Surrogate-model predictions

When Lu on In's site next to P on Zn's site in crystalline InGaZnO4, with Ga and Zn ordered in rows is calculated with surrogate HSE06 (remark: shallow levels aren't counted), the (+3/+1) level measured from the valence band maximum is 2.29 eV.